Approximate values from a learned model for materials that may not exist (not calculations).

orthorhombic URb₂F₈ in Imm2, (0 1 7)-oriented surface, from the bulk band edges
functional: ML-r2SCAN
VBM depth below vacuum: 8.8 eV

Nb4InGeC2 in P-6m2
functional: ML-r2SCAN
bulk modulus K: 183 GPa

hexagonal AlNiCe in P6̄2m
functional: ML-r2SCAN
ρ(300 K): 87 μΩ·cm

Sc10Ga2NiTe23 in C2/m
functional: ML-r2SCAN+rVV10
bulk modulus K: 31 GPa